Q: What does ML-r2SCAN give for Au3Si2O in C2/c?
A: The permittivity at 633 nm (ε2) is 15.9.

Task: estimate the ML-r2SCAN+rVV10 result for Y4PAsTe2 in #10.
Answer: permittivity at 633 nm (ε2) 5.0